Estimates, from a fitted model

# ML-estimated band gap [electron-volts]
ZrTi4Sn3S15 | 0.9
Pr0.86Eu0.14AlSe3 | 1.8
Ga4AgSbPdS9 | 1.8
LiCuP0.4V0.6O4 | 2.4
Ag4O3 | 0.9
Sn0.5Ge0.5S | 1.4
AsPAg | 1.0
KP2SbO7 | 4.7